These calculated values have been blurred a little, so none is exact

{"formula": "HfO2", "sg": "Pca21", "case": "interstitial O", "xc": "approximate hybrid DFT (HSE06)", "transition level below conduction band (0/-2) [eV]": 3.36}